Predictions of a model fitted to DFT for real and hypothetical materials (not calculations):

When MgCoMo4O8 (space group F-43m) is calculated with ML-r2SCAN, the volume is 11.9 Å³ per atom.
When Ba10Al5Ag6Sn8Au18 (space group R3m) is calculated with ML-r2SCAN, the volume is 25.8 Å³ per atom.